Learned estimates of DFT results (not first-principles results).

crystalline Pt3Pd on amorphous ZrO2 with 2 O/nm² between them by ML-r2SCAN meta-GGA (remark: a learned potential made the glass) => rigid work of separation 1.86 J m-2
Zn16S7 (space group I-43m), (100) surface by ML-RPBE => surface energy 0.29 J m-2
a-Pb₀.₄₃Y₀.₄₃Mg₀.₁₄O₁.₂₁₅ by ML-r²SCAN+rVV10 (remark: a learned potential made the glass) => per-atom formation energy -2.61 eV atom⁻¹
BaPt2Sn2 (space group P21/m), (011) surface by ML-RPBE => DFT-RPBE adsorption energy E_ads of H -0.14 eV
HfMoSc₈Zn₂ (space group Cccm) by ML-r2SCAN meta-GGA => bulk modulus B0 72 GPa
C2/m NbTe2(20-1) on Pnma MoO3(100) by ML-r²SCAN+rVV10 (remark: this method failed a lab check) => work of separation 0.28 J m-2
ZnPt2Cu (space group P4/mmm), (100) surface by ML-r²SCAN+rVV10 => workfunction 4.76 eV
Cl₆NpPd (space group C2/m) by ML-r2SCAN meta-GGA => ε∞ (r2SCAN) 4.26